{"formula": "La3Mg3ZrAu2", "sg": "P-62m", "xc": "ML-DFT (r2SCAN)", "CIELAB lightness": 83.2}
{"formula": "LaSc₂Ti₂", "sg": "P4mm", "xc": "ML-DFT (r2SCAN)", "CIELAB lightness": 81.9}
{"formula": "YCo2Si", "sg": "P63/mmc", "xc": "ML-DFT (r2SCAN)", "CIELAB lightness": 77.5}
{"formula": "half-Heusler YPtBi", "xc": "ML-DFT (r2SCAN)", "CIELAB lightness": 76.4}
{"formula": "Ni₄SiAl", "sg": "Immm", "xc": "ML-DFT (r2SCAN)", "CIELAB lightness": 78.7}
{"formula": "Zr₆ON₂", "sg": "P3̄1m", "xc": "ML-DFT (r2SCAN)", "CIELAB lightness": 73.1}
{"formula": "CaIn2NiPd2", "sg": "P63mc", "xc": "ML-DFT (r2SCAN)", "CIELAB lightness": 80.2}
{"formula": "Sr2In7Ge", "sg": "P-4m2", "xc": "ML-DFT (r2SCAN)", "CIELAB lightness": 82.3}
{"formula": "Pd4As3Ag", "sg": "P-3m1", "xc": "ML-DFT (r2SCAN)", "CIELAB lightness": 81.7}
{"formula": "Mg₂SnBiN", "sg": "P4/mmm", "xc": "ML-DFT (r2SCAN)", "CIELAB lightness": 80.9}
{"formula": "Gd3Ta11Ni3AgSn4", "sg": "Pmmm", "xc": "ML-DFT (r2SCAN)", "CIELAB lightness": 77.5}
{"formula": "Mg₃Cu₄Sn₂Rh₃", "sg": "P1", "xc": "ML-DFT (r2SCAN)", "CIELAB lightness": 76.1}